Machine-learning estimates, not calculations

{"formula": "monoclinic HfO2", "case": "diffusing N interstitials with charge +3", "xc": "ML-predicted HSE06", "migration barrier [eV]": 1.96}
{"formula": "WSe2", "sg": "P63/mmc", "case": "interstitial Fe diffusion, bulk 2H, charge 0", "xc": "ML-r2SCAN", "long-range migration barrier [eV]": 1.04}
{"formula": "BN", "sg": "P63/mmc", "case": "interstitial Cu diffusion, hexagonal, charge +2", "xc": "estimated r2SCAN", "hopping barrier for long-range diffusion [eV]": 0.23}
{"formula": "ZnTe", "sg": "F-43m", "case": "As_Te–V_Te pair, q = -1, zinc-blende", "xc": "ML-r2SCAN", "energy barrier for diffusion (excluding formation) [eV]": 2.05}